Crystal, Symmetry, System, Method, Remark, Result
LiNH₃Br homobilayer, -, -, ML-r²SCAN+rVV10, this method failed a lab check, reversible work of separation per unit interface area 0.30 J/m2
ScMoO4, C2/c, (010) surface, ML-r²SCAN, -, meta-GGA (r2SCAN) adsorption energy for *O 0.3 eV
As₆BaCo₁₀, "Pnma, orthorhombic", -, ML-r²SCAN, -, rigidity modulus 66 GPa
AuFePd₃ (221), "C2/c, monoclinic", -, ML-r²SCAN, -, surface energy γ 1.4 J/m2
amorphous W64Y16Mo15Al5 oxide, -, -, ML-r²SCAN+rVV10, a learned potential made the glass, mass density ρm 5.3 g/cm3
"a-Y₂O₃–La₂O₃–SiO₂ (60.2 mol% Y₂O₃, 25 mol% La₂O₃, 14.8 mol% SiO₂)", -, -, ML-r²SCAN, a learned potential made the glass, E_form -3.5 eV/atom
LiMn₄O₁₂P₃, "Pnma, orthorhombic", -, ML-HSE06, -, high-frequency dielectric constant 2.9
RhSb on top of GaN (0001̄), -, -, ML-r²SCAN with HSE06 band edges, this method failed a lab check, n-SBH 1.7 eV
LaMgSi₂ (130), "Cmcm, orthorhombic", -, ML-r²SCAN, -, WF 3.6 eV
Sc2(C2O4)(HPO3)2·4H2O, P-1, -, ML-r²SCAN, -, static k value 5.9
AuRbSe, "Cmcm, orthorhombic", C_{Se}, ML-HSE06, further charges may be stable, (-1/0) level relative to the valence band maximum 2.1 eV
Cu₃LuS₃ (145̄0), "R3̄, rhombohedral", -, ML-r²SCAN, -, IP 4.6 eV
O₆Ta₂Zn, "R3, rhombohedral", -, ML-r²SCAN, without LO-TO splitting, maximum zone-center phonon frequency (no LO-TO splitting) 927 cm-1
amorphous SiO2/HfO2 with an oxide layer of 75% Ga and 25% P, -, -, ML-r²SCAN, a learned potential made the glass; this method failed a lab check; the HfO2 is largely crystalline, ΔVth 0.00 V
Al₁₄Cu₃PtTc₂, "F222, orthorhombic", -, ML-GGA-PBEsol, -, room-temperature resistivity 37 uOhm cm
As₃Nb₂OSSb₃Sr₆ (001), "P1̄, triclinic", from the bulk band edges, ML-r²SCAN+rVV10, -, IP 3.7 eV